Estimated by a model fitted to DFT

Calculations on Fm-3m TiN(100) on R-3m Bi(01-12) with ML-r2SCAN+rVV10 yield an ideal work of separation of 0.8 J m-2.
Calculations on I4/mmm Sr3Ti2O7 (001) with a Cmcm ZrSi (010) overlayer with ML-r2SCAN+rVV10 (remark: this method failed a lab check: work of separation) yield an ideal work of separation of 1.3 J m-2.
Calculations on Ce (001) bonded to BaO-ended BaSnO3 (001) with ML-r2SCAN+rVV10 (remark: this method failed a lab check: a work of adhesion's change between two substrates) yield an ideal work of separation of 1.2 J m-2.
With ML-r2SCAN+rVV10, we obtain for P6/mmm TaB2 (10-11) with a Fd-3m LiGa (111) overlayer an ideal work of separation of 1.5 J m-2.
Calculations on P4/nmm NdSF (001) with a F-43m TbNiSb (100) overlayer with ML-r2SCAN+rVV10 yield an ideal work of separation of 1.4 J m-2.
With ML-r2SCAN+rVV10, we obtain for Immm K2PtS2 (011) with a Fm-3m Co2FeAl (100) overlayer (remark: this method failed a lab check: work of separation) an ideal work of separation of 1.3 J m-2.
With ML-r2SCAN+rVV10, we obtain for I-4 ZnGa2S4 (100) with a P6/mmm AlB2 (0001) overlayer (remark: this method failed a lab check: work of separation) an ideal work of separation of 0.9 J m-2.
With ML-r2SCAN+rVV10, we obtain for I4/mcm KInTe2 (100) with an Im-3m Cs (111) overlayer (remark: this method failed a lab check: work of separation) an ideal work of separation of 0.9 J m-2.
Calculations on P42/mnm RuO2(101) on P-1 Te3SeO8(001) with ML-r2SCAN+rVV10 (remark: this method failed a lab check: work of separation) yield an ideal work of separation of 0.6 J m-2.
With ML-r2SCAN+rVV10, we obtain for P6/mmm HfB2(11-20) on P63/mmc Ti2GaN(0001) an ideal work of separation of 4.8 J m-2.
With ML-r2SCAN+rVV10, we obtain for I23 Bi12SiO20 (100) with a Fm-3m Rb2TeCl6 (100) overlayer an ideal work of separation of 0.4 J m-2.
With ML-r2SCAN+rVV10, we obtain for Pbam Bi2Al4O9 (010) with a P21/c Pd7Se2 (001) overlayer (remark: this method failed a lab check: work of separation) an ideal work of separation of 0.6 J m-2.
With ML-r2SCAN+rVV10, we obtain for R-3m Ba3V2O8 (01-12) with an Im-3m W (100) overlayer (remark: this method failed a lab check: work of separation) an ideal work of separation of 1.5 J m-2.
Calculations on P21/c Pd7Se2(001) on P63/mmc Zr(0001) with ML-r2SCAN+rVV10 yield an ideal work of separation of 4.2 J m-2.
Calculations on Pm-3m ScPt3 (100) with a Ccce AuSn4 (010) overlayer with ML-r2SCAN+rVV10 yield an ideal work of separation of 2.9 J m-2.
With ML-r2SCAN+rVV10, we obtain for CuZn (110) bonded to InTaO4 (010) (remark: this method failed a lab check: a work of adhesion's change between two substrates) an ideal work of separation of 1.4 J m-2.